Estimates, from a fitted model

For each compound: ML-estimated average volume per atom [Å³]; ML-estimated highest phonon frequency [cm⁻¹]; ML-estimated bulk modulus B [GPa]; ML-estimated Debye temperature [K]; ML-estimated heat of formation [eV/atom]
Br1 C3 F9 S1 = 15.15, 1500, 9, 179, -1.4
ErRuSn = 20.4, 230, 110, 267, -0.63
monoclinic Ag6 Cs1 F4 H5 O3 S1 [P2$_1$/c] = 14.57, 1800, 33, 169, -1.0
AgPF6 = 13.82, 900, 21, 189, -2.4
barium lead mercury oxide (Ba$_2$PbHg$_3$O$_6$) = 20.2, 650, 48, 161, -1.5
Ba8Nb2O13 = 17.69, 700, 80, 302, -3.1
monoclinic O12 P4 Pr1 Rb1 [P2$_1$/c] = 13.89, 1200, 52, 395, -2.8
lanthanum copper arsenide (LaCu$_2$As$_2$) = 18.76, 210, 80, 282, -0.74
lanthanum manganese boride (LaMnB$_3$) = 11.93, 840, 160, 592, -0.55
intermetallic Yb$_5$Lu$_3$ = 37.4, 130, 22, 127, -0.06
intermetallic Y$_2$Ni$_2$Sn = 19.88, 220, 90, 273, -0.60
In4SnCl7 = 29.3, 290, 18, 146, -1.1
intermetallic SrIrGa = 21.7, 230, 90, 212, -0.52
Li1 O8 S3 Sb1 = 14.48, 1100, 20, 262, -1.5
SmAgP4O12 = 13.30, 1300, 63, 397, -2.5
CuRh$_2$S$_{1.21}$Te$_{2.79}$ = 20.7, 320, 90, 192, -0.42
intermetallic NbOs = 15.95, 170, 270, 326, -0.21
LiNdW2O8 = 12.75, 940, 100, 332, -2.7
B4 Fe3 O12 Y1 = 9.82, 1300, 180, 583, -2.5
C4 Cl1 Cu4 Hg4 O28 Si4 = 13.97, 1700, 48, 295, -1.5
Ge1 O2 S2 Tm2 = 17.76, 570, 90, 298, -2.5
As4 C4 K2 Pd1 = 24.8, 1500, 15, 165, 0.23
Cr2 Cs2 O17 Te2 = 17.53, 1000, 19, 206, -1.1
tetragonal Ba$_{0.25}$Zn$_{0.75}$CdC$_4$N$_4$O$_4$ [I$\bar{4}$] = 13.99, 1900, 30, 280, -0.70